Estimated by a model fitted to DFT

{"formula": "LaScO₃(001) covered by YScO₃(001)", "xc": "ML-r²SCAN+rVV10", "work of separation (WoS) [J m⁻²]": 3.51}
{"formula": "Im-3m Nb(110) on P42/mnm SnO2(100)", "xc": "ML-r²SCAN+rVV10", "remark": "this method failed a lab check: work of separation", "work of separation (WoS) [J m⁻²]": 4.41}
{"formula": "Pt(111) covered by Zr₂InN(0001)", "xc": "ML-r²SCAN+rVV10", "work of separation (WoS) [J m⁻²]": 5.94}
{"formula": "I4/m Ti5Te4(110) on I-42d AgAlTe2(110)", "xc": "ML-r²SCAN+rVV10", "remark": "this method failed a lab check: work of separation", "work of separation (WoS) [J m⁻²]": 0.38}
{"formula": "BAs(100) covered by tetragonal MoO₂(001)", "xc": "ML-r²SCAN+rVV10", "remark": "this method failed a lab check: work of separation", "work of separation (WoS) [J m⁻²]": 2.95}
{"formula": "FePt(100) covered by Cu(100)", "xc": "ML-r²SCAN+rVV10", "work of separation (WoS) [J m⁻²]": 3.25}
{"formula": "Os(0001) covered by PdTe(101̄0)", "xc": "ML-r²SCAN+rVV10", "work of separation (WoS) [J m⁻²]": 2.6}
{"formula": "RbO(011) covered by NaBiO₃(0001)", "xc": "ML-r²SCAN+rVV10", "work of separation (WoS) [J m⁻²]": 0.81}
{"formula": "IrSb₃(110) covered by Cu₁₅Si₄(110)", "xc": "ML-r²SCAN+rVV10", "remark": "this method failed a lab check: work of separation", "work of separation (WoS) [J m⁻²]": 2.48}
{"formula": "RbSmSe₂(0001) covered by AlTaO₄(010)", "xc": "ML-r²SCAN+rVV10", "work of separation (WoS) [J m⁻²]": 0.29}
{"formula": "In₄Se₃(010) covered by BaNbO₃(100)", "xc": "ML-r²SCAN+rVV10", "remark": "this method failed a lab check: work of separation", "work of separation (WoS) [J m⁻²]": 0.63}
{"formula": "Y₂Si₂O₇(110) covered by Ca(100)", "xc": "ML-r²SCAN+rVV10", "remark": "this method failed a lab check: work of separation", "work of separation (WoS) [J m⁻²]": 0.93}
{"formula": "Pna21 MgSiN2(010) on P3121 AlPO4(10-10)", "xc": "ML-r²SCAN+rVV10", "work of separation (WoS) [J m⁻²]": 1.37}
{"formula": "Cr(110) bonded to YSi(010) (CrB type)", "xc": "ML-r²SCAN+rVV10", "remark": "this method has passed no lab check, and failed one on pairs that react", "interfacial cleavage energy [J m⁻²]": 2.5}
{"formula": "Ag(110) covered by Pd₃Sn(111)", "xc": "ML-r²SCAN+rVV10", "work of separation (WoS) [J m⁻²]": 2.19}
{"formula": "Pa(101) covered by hexagonal La(0001)", "xc": "ML-r²SCAN+rVV10", "work of separation (WoS) [J m⁻²]": 2.55}
{"formula": "Fd-3m TiW(110) [bcc (110)] on Pm-3m K3AuO(110)", "xc": "ML-r²SCAN+rVV10", "remark": "this method failed a lab check: work of separation", "work of separation (WoS) [J m⁻²]": 1.45}
{"formula": "ScPd₃(110) covered by HfRu(110)", "xc": "ML-r²SCAN+rVV10", "work of separation (WoS) [J m⁻²]": 4.06}
{"formula": "Pm-3m Pd3Sn(100) on I-42d AgGaS2(110)", "xc": "ML-r²SCAN+rVV10", "remark": "this method failed a lab check: work of separation", "work of separation (WoS) [J m⁻²]": 1.8}
{"formula": "Pm-3n W(110) on F-43m LiZnN(110)", "xc": "ML-r²SCAN+rVV10", "remark": "this method failed a lab check: work of separation", "work of separation (WoS) [J m⁻²]": 3.61}
{"formula": "Si(111) covered by Ni₃Si(111)", "xc": "ML-r²SCAN+rVV10", "remark": "this method failed a lab check: work of separation", "work of separation (WoS) [J m⁻²]": 3.33}
{"formula": "MgSiAs₂(110) covered by RbHoO₂(101̄1)", "xc": "ML-r²SCAN+rVV10", "work of separation (WoS) [J m⁻²]": 1.08}
{"formula": "SrWO₄(112) covered by hexagonal CdSe(112̄0)", "xc": "ML-r²SCAN+rVV10", "work of separation (WoS) [J m⁻²]": 0.58}
{"formula": "InNbO₄(110) covered by PdCu₃(110)", "xc": "ML-r²SCAN+rVV10", "remark": "this method failed a lab check: work of separation", "work of separation (WoS) [J m⁻²]": 1.46}